These calculated values have been blurred a little, so none is exact

approximate r²SCAN run on AlAs (space group F-43m), Mg migration by the interstitial mechanism, zinc-blende, charge +2 finished: migration barrier (in all three dimensions) = 0.74 eV
approximate HSE run on cubic yttria, O monovacancy finished: transition level above valence band (0/-1) = 4.9 eV
approximate HSE run on rutile GeO2 (space group P42/mnm), Si on Ge's site next to a vacancy of Ge (remark: Si_Ge–v_Ge(+2) can rearrange into a lower defect; Si_Ge–v_Ge can rearrange into a lower defect; v_Ge(0) can rearrange into a lower defect; the host may rearrange around v_Ge(0); v_Ge can rearrange into a lower defect) finished: binding energy (positive if they attract) (Si_Ge(0) + v_Ge(0) + 2 h⁺ → Si_Ge–v_Ge(+2)) = 0.25 eV
approximate r²SCAN run on TaC (space group Fm-3m), Cr migration by the vacancy mechanism, rock-salt, on Ta's site, paired with a vacancy of Ta (remark: The lowest form has the vacancy as far from the guest as the definition allows, so they may repel, and be kept together only by the definition) finished: migration barrier (in all three dimensions) = 4.9 eV
approximate HSE run on m-zirconium dioxide, O monovacancy paired with a Si-on-Zr substitution finished: transition level below conduction band (+2/0) = 1.02 eV
approximate HSE run on alpha-quartz silica, Li interstitial paired with a Sn-on-Si substitution (remark: the host may rearrange around Sn_Si–Li_i(-1); the host may rearrange around Li_i(-1)) finished: binding energy (positive if they attract) (Sn_Si(0) + Li_i(-1) → Sn_Si–Li_i(-1)) = 3.89 eV
approximate HSE run on gallium phosphide, Ga monovacancy paired with a Zn-on-Ga substitution (remark: Zn_Ga–v_Ga(0) can rearrange into a lower defect; the host may rearrange around Zn_Ga–v_Ga(0); Zn_Ga–v_Ga(-1) can rearrange into a lower defect; the host may rearrange around Zn_Ga–v_Ga(-1); Zn_Ga–v_Ga can rearrange into a lower defect) finished: transition level above valence band (0/-1) = 0.74 eV
approximate HSE run on m-hafnia, Hf monovacancy paired with a F-on-O substitution (remark: the host may rearrange around F_O–v_Hf(0); the host may rearrange around v_Hf(0)) finished: binding energy (positive if they attract) (between neutral defects) = 4.3 eV